Surrogate-model predictions for known or invented materials.

compound  space group  case  theory  remark  result
cubic intermetallic HfPt  Pm-3m  (210) facet  ML-DFT-r2SCAN  -  electron work function 3.87 eV
Fm-3m LiCl(100) on P42/mnm TiO2(100), fit 2  -  -  ML-r2SCAN+rVV10  this method failed a lab check  interfacial work of separation 0.34 J m-2
ScCo deposited on CdS(10-10)  -  -  ML-DFT-r2SCAN  -  interfacial energy -0.83 J m-2
orthorhombic ordered Mg1.5Cd1.5Cu2O5  Immm  -  ML-r2SCAN+rVV10  -  estimated Eg 0.63 eV
amorphous Ge22Te63Se15 (at.%)  -  -  ML-r2SCAN+D3  a learned potential made the glass  energy of formation 0.04 eV atom⁻¹
Al0.6875Ga0.3125Sb/In0.125Al0.875As heterojunction, strained to GaAs (110)  -  -  ML-HSE06 + SOC  this method failed a lab check  Ec(In0.125Al0.875As) - Ec(Al0.6875Ga0.3125Sb) 0.27 eV
Sc3Zr2In4  C2/m  -  ML-DFT-r2SCAN  -  bulk modulus B 78 GPa
monoclinic LaPuN2I  P2_1/m  -  ML-DFT-r2SCAN  -  effective mass of a hole (m*h) 6.3 m₀
amorphous As63Sr37 oxide  -  -  ML-DFT-r2SCAN  a learned potential made the glass  estimated Eg including tail states 3.40 eV
Ni2Ga3 on 4H-SiC(000-1)  -  -  ML-r2SCAN with HSE06 band edges  this method failed a lab check  φBn 1.49 eV
monoclinic Fe3Ta3B2 (iron tantalum boride)  P2_1  (10-1) facet  ML-DFT-r2SCAN  -  electron work function 4.19 eV
triclinic Al4In2SiGe2As6C  P-1  -  ML-DFT-r2SCAN  -  G 44.8 GPa
trigonal Mg20Zn9In3Sn2Pd6  P3m1  (01-12) facet  ML-DFT-r2SCAN  -  electron work function 3.89 eV
monoclinic Sr2Si3O8  P2_1  -  ML-DFT-HSE06  -  estimated Eg 6.25 eV
Cmcm CsAgO(110) with an I4_1md NbP(103) overlayer  -  -  ML-r2SCAN+rVV10  this method failed a lab check  interfacial work of separation 0.41 J m-2
amorphous Sb57W23Si20 oxide  -  -  ML-r2SCAN with HSE06's shift  a learned potential made the glass; this method failed a lab check  estimated Eg (Tauc) 3.81 eV
rhombohedral intermetallic SrIrAl2  R3m  -  ML-DFT-r2SCAN  -  plasma frequency 4.58 eV
B  R-3m  Si on B's site  ML-r2SCAN with HSE06 band edges  further charges may be stable  donor level (1+/0) above Ev 1.24 eV
AuZr electrode on HfO2, with 2 O/nm² at the interface  -  -  ML-DFT-r2SCAN  a learned potential made the glass; this method failed a lab check  effective workfunction Φ_eff 3.70 eV
amorphous Ni42Ta7Si51 (at.%)  -  -  ML-DFT-r2SCAN  a learned potential made the glass  formation energy E_f -0.27 eV atom⁻¹
monoclinic Bi2(SeO3)2(SeO4)  C2/c  -  ML-DFT-r2SCAN  -  r2SCAN electronic dielectric constant 3.96
Au(001)/TiO2-terminated cubic perovskite-structured SrTiO3(001) interface  -  -  ML-r2SCAN+rVV10 with HSE06 band edges  -  φBn 0.68 eV
rhombohedral Ba3Si2Te6  R-3c  H interstitial defect (H_i)  an ML model of the study of a defect (r2SCAN, against HSE06's band edges)  further charges may be stable  ΔEf of the defect at midgap under optimal growth conditions for its formation 1.55 eV
monoclinic intermetallic Sr2MgPdAu2  Cc  -  ML-DFT-r2SCAN  -  heat of formation -0.71 eV atom⁻¹
amorphous Ga8Sb19Se52S21 (at.%)  -  -  an ML model of a learned potential  -  mass density 4.48 g/cm³
monoclinic C15H9BrN2O  Cc  -  ML-GW (G0W0@r2SCAN)  -  estimated Eg 4.31 eV
Na2LiTaNb2O6  R3m  -  ML-DFT-r2SCAN  -  estimated Eg 1.67 eV
Al3ZrAs4  Pm-3m  -  ML-DFT-r2SCAN  -  heat of formation -0.47 eV atom⁻¹
amorphous Si6Sb14Te24Se56 (at.%)  -  -  ML-DFT-r2SCAN  a learned potential made the glass  static dielectric constant ε0 20.4
orthorhombic intermetallic Ag2Au4Zn  Cmmm  -  ML-DFT-r2SCAN  -  heat of formation -0.06 eV atom⁻¹
tetragonal K2CdSiS4  P4/nmm  (100) facet, from the bulk band edges  ML-r2SCAN+rVV10  -  ionization potential (IP) 6.01 eV
orthorhombic SrLaAgTeSe2  Cmcm  -  ML-DFT-HSE06  -  optical dielectric constant 6.42